Rough figures, taken from calculations and perturbed at random.

As for Sn(100) in contact with Al2O3(0001) (corundum type) (remark: this method failed a lab check: a work of adhesion's change between two substrates), the ideal work of separation (W_sep) with approximate r²SCAN+rVV10 comes out at 0.67 J m-2.
Evaluating the barrier to long-range migration in three dimensions for C_i migration in rhombohedral LiO3Ta (R3c, net charge +4) (remark: In r2SCAN a form with the displaced host atom further from the guest, or the host further rearranged, lies up to 0.2 eV below the lowest compact form) with approximate hybrid DFT (HSE06) gives about 1.2 eV.
In approximate hybrid DFT (HSE06), the metastable donor ionization energy (+/0) associated with a vacancy of Sb next to interstitial H in zinc-blende GaSb (F-43m) (remark: v_Sb–H_i can rearrange into a lower defect) is 0.4 eV.
Going by approximate r²SCAN+rVV10 with HSE06 band edges, the Schottky barrier Φn for Cu(111) in contact with scheelite-type SrMoO4(112) should be about 1.61 eV.
Method: approximate r²SCAN (Ansatz, on a learned potential's structure, coarse mesh); property: segregation energy per point defect; structure: a Σ27(115) grain boundary in Cu with S for its roomy atom, in a 2-fold cell; value: -0.6 eV.
The predicted conduction band offset (KNbO3 relative to LaGaO3) for the LaGaO3–KNbO3 heterointerface, strained to KNbO3 (001) (remark: this method failed a lab check: barrier for electrons), using approximate dielectric-dependent hybrid+SOC, is -2.49 eV.
Note on a La–Al defect pair (La_Sr–Al_Ti) in antiferrodistortive O3SrTi (remark: sensitive to the host's soft mode; the perfect host can distort, which the reference lacks): complex binding energy (energy released on pairing) for neutral defects with approximate hybrid DFT (HSE06) is about 2.87 eV.
The approximate r²SCAN+rVV10 with HSE06 band edges Schottky barrier Φp for TiSe2(0001) deposited on In6WO12(0001) (remark: this method failed a lab check: a barrier's change between two metals on one substrate) is about 2.04 eV.
With the approximate HSE06+SOC functional, the valence band offset (Hg0.0625Cd0.9375S0.875Te0.125 relative to CdS0.5625Se0.4375) for the Hg0.0625Cd0.9375S0.875Te0.125–CdS0.5625Se0.4375 heterointerface, strained to InP (110) works out to about 0.25 eV.
In this work, the valence band offset (GaS relative to SrMg2Sb2) for a GaS(0001)/SrMg2Sb2(0001) stack at the approximate r²SCAN+rVV10 with HSE06 band edges level is about -2.38 eV.
Checked the approximate hybrid DFT (HSE06) band offset shift (In0.5Al0.5P − In0.5Ga0.5P) for O in place of P at the interface of In0.5Al0.5P on In0.5Ga0.5P(001) (1.55×10¹⁴ per cm²) and got about 0.01 eV.
Next is P on Si's site next to Si on Hf's site in HfSiO4 (I41/amd), where approximate hybrid DFT (HSE06) puts the complex binding energy (energy released on pairing) for neutral defects at 2.41 eV.
